# Learned estimates of DFT results for materials that may not exist

compound & theory & remark & E$_{c}$ − E$_{F}$ at the interface [eV] \\
\hline
trigonal Ge$_{2}$Sb$_{2}$Te$_{5}$(0001) with a NaCl-type InTe(111) overlayer & ML-r²SCAN+rVV10 with HSE06 band edges & this method failed a lab check & -0.04 \\
I4/mcm CuAl2(101) on Fd-3m MgAl2O4(111) & ML-r²SCAN+rVV10 with HSE06 band edges & this method failed a lab check & 2.57 \\
Cmcm HfSi2(021) on Ia-3 Sc2O3(110) & ML-r²SCAN+rVV10 with HSE06 band edges & this method failed a lab check & 1.55 \\
tetragonal BaS$_{3}$(100) with a rhombohedral NiS(10-11) overlayer, coincidence cell 2 & ML-r²SCAN+rVV10 with HSE06 band edges & this method failed a lab check & 1.37 \\
Fddd TiSi2(001) on Pca21 ZrO2(100) & ML-r²SCAN+rVV10 with HSE06 band edges & this method failed a lab check & 1.34 \\
orthorhombic Rb$_{2}$ZnCl$_{4}$(001) with a rhombohedral PtTe(0001) overlayer & ML-r²SCAN+rVV10 with HSE06 band edges & this method failed a lab check & 3.28 \\
P63/mmc TaS2(0001) on P21/m HfSe3(001) & ML-r²SCAN+rVV10 with HSE06 band edges & this method failed a lab check & 0.79 \\
orthorhombic Bi$_{2}$SiO$_{5}$(110) with a cubic LaRu$_{2}$(110) overlayer & ML-r²SCAN+rVV10 with HSE06 band edges & this method failed a lab check & 0.55 \\
cubic GaAs(110) with a rhombohedral SrSn$_{2}$As$_{2}$(0001) overlayer & ML-r²SCAN+rVV10 with HSE06 band edges & this method failed a lab check & 0.53 \\
cubic TiCoSb(110) with a hexagonal close-packed Lu(10-10) overlayer & ML-r²SCAN+rVV10 with HSE06 band edges & this method failed a lab check & 0.61 \\
monoclinic ZnV$_{2}$O$_{6}$(001) with a hexagonal MoP(0001) overlayer & ML-r²SCAN+rVV10 with HSE06 band edges & this method failed a lab check & 0.55 \\
orthorhombic SrZnO$_{2}$(001) with a hexagonal WC(10-11) overlayer & ML-r²SCAN+rVV10 with HSE06 band edges & this method failed a lab check & 0.61 \\
monoclinic As$_{2}$Te$_{3}$(100) with a body-centered cubic V(100) overlayer & ML-r²SCAN+rVV10 with HSE06 band edges & this method failed a lab check & 0.25 \\
orthorhombic AlTaO$_{4}$(010) with a Co2Si-type Ni$_{2}$Ge(101) overlayer & ML-r²SCAN+rVV10 with HSE06 band edges & this method failed a lab check & 1.42 \\
orthorhombic BeSiN$_{2}$(010) with a trigonal Sc$_{2}$C(0001) overlayer & ML-r²SCAN+rVV10 with HSE06 band edges & this method failed a lab check & 3.09 \\
cubic NaBr(100) with a cubic SrPd$_{2}$(110) overlayer & ML-r²SCAN+rVV10 with HSE06 band edges & this method failed a lab check & 1.27 \\
Cmcm CaTi2O4(001) on Pnma Ca3AsN(001), fit 4 & ML-r²SCAN+rVV10 with HSE06 band edges & this method failed a lab check & 0.82 \\
half-Heusler TmNiSb(110) with an orthorhombic Cu$_{3}$Ge(100) overlayer & ML-r²SCAN+rVV10 with HSE06 band edges & this method failed a lab check; 4f levels left out & 0.13 \\
orthorhombic AlGaN$_{2}$(100) [wurtzite (11-20)] with a tetragonal Ti$_{5}$Se$_{4}$(100) overlayer, coincidence cell 2 & ML-r²SCAN+rVV10 with HSE06 band edges & this method failed a lab check & 1.80 \\
cubic GaSb(100) with a cubic PdCu$_{3}$(100) overlayer & ML-r²SCAN+rVV10 with HSE06 band edges & this method failed a lab check & 0.60 \\
I41/amd Mo2N(101) on I4/mmm Sr3Ti2O7(001) & ML-r²SCAN+rVV10 with HSE06 band edges & this method failed a lab check & 0.09 \\
eulytine-type Bi$_{4}$Ge$_{3}$O$_{12}$(110) with a tetragonal Mo$_{5}$Si$_{3}$(110) overlayer & ML-r²SCAN+rVV10 with HSE06 band edges & this method failed a lab check & 1.77 \\
I4/mmm NbPd3(112) on Fm-3m SrF2(111) & ML-r²SCAN+rVV10 with HSE06 band edges & this method failed a lab check & 2.85 \\
B1 MgO(100) with a cubic V$_{3}$Sn(100) overlayer & ML-r²SCAN+rVV10 with HSE06 band edges & this method failed a lab check & 2.42 \\
Fm-3m Pt(110) on Ia-3 Lu2O3(100) & ML-r²SCAN+rVV10 with HSE06 band edges & this method failed a lab check & 2.89 \\
hexagonal CdS(11-20) with a tetragonal Mn$_{2}$Au(001) overlayer & ML-r²SCAN+rVV10 with HSE06 band edges & this method failed a lab check & 0.09 \\
C2/c Pd5B2(100) on Fm-3m KF(100) & ML-r²SCAN+rVV10 with HSE06 band edges & this method failed a lab check & 3.29 \\
Pm-3m TaIr3(111) on Fm-3m KCl(100) & ML-r²SCAN+rVV10 with HSE06 band edges & this method failed a lab check & 2.44 \\
cubic Li$_{2}$AgSb(100) with a fcc Cu(111) overlayer & ML-r²SCAN+rVV10 with HSE06 band edges & this method failed a lab check & 0.93 \\
trigonal SrMg$_{2}$N$_{2}$(10-11) with a cubic NdSe(100) overlayer & ML-r²SCAN+rVV10 with HSE06 band edges & this method failed a lab check; 4f levels left out & 0.87 \\
tetragonal PtS(101) with a hexagonal Co(10-10) overlayer & ML-r²SCAN+rVV10 with HSE06 band edges & this method failed a lab check & 0.75 \\
orthorhombic perovskite BaTiO$_{3}$(100) with a face-centered cubic Pd(110) overlayer & ML-r²SCAN+rVV10 with HSE06 band edges & this method failed a lab check & 0.62 \\